Estimated by a model fitted to DFT

Mg(10-10)/InI(111) by ML-r2SCAN+rVV10 (remark: this method failed a lab check: work of separation) -> work of separation W_sep 0.61 J/m2
Pnma Ca3SiO(110) on P63/mmc InGaO3(0001) by ML-r2SCAN+rVV10 -> work of separation W_sep 2.34 J/m2
Au(110)/CoPt(101) by ML-r2SCAN+rVV10 -> work of separation W_sep 2.61 J/m2
MoN(11-20)/HfIr3(111) by ML-r2SCAN+rVV10 -> work of separation W_sep 4.55 J/m2
Sc2C(0001)/Hf5Si3(0001) by ML-r2SCAN+rVV10 -> work of separation W_sep 2.76 J/m2
Ba4Sb2O(101)/CaO(100) by ML-r2SCAN+rVV10 -> work of separation W_sep 0.48 J/m2
Ti5Si3(10-10)/Na(100) by ML-r2SCAN+rVV10 -> work of separation W_sep 1.2 J/m2
ScPt(110)/SmSI(0001) by ML-r2SCAN+rVV10 (remark: this method failed a lab check: work of separation) -> work of separation W_sep 0.62 J/m2
MgCu2(111)/PbS(100) by ML-r2SCAN+rVV10 (remark: this method failed a lab check: work of separation) -> work of separation W_sep 1.4 J/m2
LaYO3(100)/ScF3(100) by ML-r2SCAN+rVV10 -> work of separation W_sep 1.64 J/m2
Pa(110)/MgCu2(110) by ML-r2SCAN+rVV10 -> work of separation W_sep 3.32 J/m2
CuAu(001)/Ra(110) by ML-r2SCAN+rVV10 -> work of separation W_sep 2.01 J/m2